Estimates, from a fitted model

For each compound: ML-estimated C11 [gigapascals]; ML-estimated volume per atom [Å³]; ML-estimated Debye temperature [K]; ML-estimated enthalpy of formation [eV/atom]; ML-estimated coefficient of thermal conductivity [W/(m K)]
Be<sub>2</sub>O (space group P6<sub>3</sub>/mmc): 330, 7.52, 1123, -1.89, 55
Pt0.05Rh0.95: 410, 13.89, 457, 0.02, 103
SP<sub>2</sub>: 34, 23.5, 237, -0.21, 8.1
Pr<sub>4</sub>Al<sub>2</sub>ZnO<sub>10</sub>: 220, 13.60, 436, -3.46, 2.16
Al<sub>3</sub>Ge: 120, 17.67, 381, -0.06, 67
Rb<sub>3</sub>CoBr<sub>5</sub>: 24, 34.9, 137, -1.62, 0.75
Mo<sub>2</sub>SnS<sub>6</sub>: 160, 19.53, 268, -0.71, 11.3
Cs<sub>0.5</sub>Rb<sub>0.5</sub>Cl: 37, 35.8, 165, -2.27, 0.92
B<sub>3</sub>Mo<sub>5</sub>: 549, 11.59, 586, -0.39, 40.5
Ba0.825Cr0.175: 17, 53.1, 104, 0.08, 0.97
CaMg(GeO<sub>3</sub>)<sub>2</sub>: 200, 11.73, 519, -2.60, 5.4
TbTlO2: 150, 17.17, 248, -2.60, 1.78
Ca(HS)<sub>2</sub> (space group P-3m1): 50, 18.44, 286, -1.10, 7.2
MnICu2 (space group Fm-3m): 72, 19.52, 179, -0.16, 10.1
Ba<sub>9</sub>PdAg<sub>6</sub>S<sub>13</sub>: 75, 26.1, 227, -1.55, 0.73
Cs8Sr3Pb2I18: 23, 49.3, 101, -1.57, 0.301
SrBrCl: 62, 28.6, 213, -2.71, 1.10
Cs<sub>4</sub>Co<sub>3</sub>TcO<sub>10</sub>: 66, 19.01, 219, -1.63, 1.53
Ir0.33Ni0.67: 360, 12.08, 405, 0.00, 65
NiCrO<sub>2</sub>: 260, 10.23, 502, -1.70, 43.8
CaSr(ZrO<sub>3</sub>)<sub>2</sub>: 290, 13.34, 559, -3.66, 3.01
Ca<sub>2.99</sub>Mg<sub>0.01</sub>Fe<sub>1.9</sub>Al<sub>0.1</sub>Si<sub>3</sub>O<sub>12</sub>: 290, 10.94, 727, -3.00, 7.2
Fe2Ti2O7: 320, 10.65, 608, -2.57, 5.8